# ML estimates for possibly hypothetical materials (not simulated directly)

Calculations on the Al0.875Ga0.125As0.5Sb0.5–In0.625Al0.3125Ga0.0625As heterointerface, pseudomorphic on Si(001) with ML-HSE06 with spin–orbit coupling (remark: this method failed a lab check) yield a valence band offset (Al0.875Ga0.125As0.5Sb0.5 relative to In0.625Al0.3125Ga0.0625As) of 0.23 eV.

With ML-HSE06 with spin–orbit coupling, we obtain for the Ge0.53125Si0.46875–Zn0.3125Cd0.5625Mg0.125S heterointerface, pseudomorphic on Si0.25Ge0.75(001) (remark: this method failed a lab check) a valence band offset (Si0.46875Ge0.53125 relative to Zn0.3125Cd0.5625Mg0.125S) of 1.75 eV.

With ML-HSE06 with spin–orbit coupling, we obtain for the Ga0.6875In0.3125As–Ga0.3125Al0.6875As heterointerface, pseudomorphic on Ge(110) (remark: this method failed a lab check) a valence band offset (In0.3125Ga0.6875As relative to Al0.6875Ga0.3125As) of 0.56 eV.

With ML-HSE06 with spin–orbit coupling, we obtain for the In0.3125Ga0.6875As0.375Sb0.625–In0.75Al0.25As0.75Sb0.25 heterointerface, pseudomorphic on InAs(001) (remark: this method failed a lab check) a valence band offset (In0.3125Ga0.6875As0.375Sb0.625 relative to In0.75Al0.25As0.75Sb0.25) of 0.33 eV.

Calculations on the In0.625Al0.125Ga0.25Sb–Al0.375In0.625Sb heterointerface, pseudomorphic on InAs0.3125Sb0.6875(001) with ML-HSE06 with spin–orbit coupling (remark: this method failed a lab check) yield a valence band offset (In0.625Al0.125Ga0.25Sb relative to In0.625Al0.375Sb) of 0.11 eV.

With ML-HSE06 with spin–orbit coupling, we obtain for GaSb/In0.375Al0.625As0.75P0.25 on InAs(001) (remark: this method failed a lab check) a valence band offset (GaSb relative to In0.375Al0.625As0.75P0.25) of 0.78 eV.

With ML-HSE06 with spin–orbit coupling, we obtain for In0.25Ga0.75As0.0625Sb0.9375/GaSb on GaSb(001) (remark: this method failed a lab check) a valence band offset (In0.25Ga0.75As0.0625Sb0.9375 relative to GaSb) of 0.05 eV.

Calculations on Si0.34375Ge0.65625/Si0.25Ge0.75 on Si(001) with ML-HSE06 with spin–orbit coupling (remark: this method failed a lab check) yield a valence band offset (Si0.34375Ge0.65625 relative to Si0.25Ge0.75) of -0.10 eV.